Machine-learning estimates, not calculations

Crystal, Method, Work of separation [J/m²]
I4_1/amd ScVO4(101) with a Fm-3m CeO2(111) overlayer, surrogate r2SCAN+rVV10, 1.22